# Surrogate-model predictions for materials that may not exist (not calculations)

Within ML-r2SCAN with HSE06's shift, amorphous Hf71Ge29 oxide (remark: a learned potential made the glass; this method failed a lab check) is found to have an estimated Tauc gap of 5.26 eV.